Estimates from a network trained on simulations (not simulated directly):

| formula | theory | remark | interlayer separation energy [J/m^2] |
|---|---|---|---|
| bilayer PbGa2S4 | ML-r²SCAN+rVV10 | this method failed a lab check | 0.360 |
| double-layer CuC2AsH2Br | ML-r²SCAN+rVV10 | this method failed a lab check | 0.252 |